Surrogate-model predictions

ML-HSE06 predicts that chromium at an interstitial site paired with hydrogen at an interstitial site in 4H-SiC (remark: shallow levels aren't counted) has a (-1/0) defect level below the bottom of the conduction band of 0.01 eV.

ML-estimated HSE06 predicts that a substitutional germanium dopant paired with a substitutional platinum dopant in Si has a complex binding energy for neutral pair from neutral constituents (isolated defects minus complex) of 0.1 eV.

ML-HSE06 gives beryllium substituting for zirconium paired with a missing hafnium atom in ordered Hf0.5Zr0.5O2 in Pc, no. 7 (an ordered alloy) a complex binding energy for Be_Zr′′ + v_Hf′ → (Be_Zr–v_Hf)′′′ (isolated defects minus complex) of 0.63 eV.

ML-estimated HSE06 gives Mo on La's site next to Te on O's site in hexagonal La2O3 in P-3m1 (remark: shallow levels aren't counted) a (0/+1) defect level below the bottom of the conduction band of 1.55 eV.

ML-HSE06 gives indium substituting for titanium paired with zirconium substituting for titanium in anatase (TiO2) (remark: shallow levels aren't counted) a (0/+1) defect level above the top of the valence band of 0.71 eV.

ML-predicted HSE06 gives interstitial Cr next to interstitial Cu in cubic BAs in F-43m a complex binding energy for Fermi level in the middle of the gap (isolated defects minus complex) of 0.31 eV.

ML-predicted HSE06 predicts that chlorine substituting for oxygen paired with sodium substituting for silicon in sinoite (Si2N2O) (remark: shallow levels aren't counted) has a (-4/-2) defect level above the top of the valence band of 6.29 eV.

ML-estimated HSE06 gives As on Al's site next to Sr on Al's site in wurtzite AlN in P63mc a complex binding energy for As_Al′′ + Sr_Al′ → (As_Al–Sr_Al)′′′ (isolated defects minus complex) of -0.33 eV.

surrogate HSE06 predicts that cadmium substituting for gallium paired with yttrium substituting for gallium in GaN has a complex binding energy for Fermi level at the conduction band minimum (isolated defects minus complex) of 0.01 eV.

ML-predicted HSE06 gives calcium substituting for aluminum paired with tellurium substituting for oxygen in alpha-Al2O3 a complex binding energy for neutral pair from neutral constituents (isolated defects minus complex) of 2.32 eV.

ML-estimated HSE06 gives chlorine substituting for oxygen paired with iron at an interstitial site in baddeleyite (ZrO2) a complex binding energy for Cl_O^{•} + Fe_i^{•••} → (Cl_O–Fe_i)^{••••} (isolated defects minus complex) of -0.38 eV.

surrogate HSE06 gives Si migration by the interstitial mechanism in GaAs in F-43m (zinc-blende, charge -2) a migration barrier of 0.94 eV.

ML-predicted HSE06 gives Ag on Ga's site next to La on Ga's site in zinc-blende GaP in F-43m (remark: shallow levels aren't counted) a (-2/-1) defect level above the top of the valence band of 0.87 eV.

estimated HSE06 gives boron substituting for hafnium paired with a missing oxygen atom in monoclinic HfO2 a complex binding energy for neutral pair from neutral constituents (isolated defects minus complex) of 4.14 eV.

estimated HSE06 predicts that sulfur substituting for phosphorus paired with tellurium substituting for phosphorus in InP has a complex binding energy for S_P^{•} + Te_P^{•} → (S_P–Te_P)^{••} (isolated defects minus complex) of -0.29 eV.

ML-estimated HSE06 predicts that magnesium substituting for silicon paired with zinc substituting for silicon in α-quartz SiO2 in P3221, no. 154 has a complex binding energy for Mg_Si^{×} + Zn_Si^{×} → (Mg_Si–Zn_Si)^{×} (isolated defects minus complex) of 2.96 eV.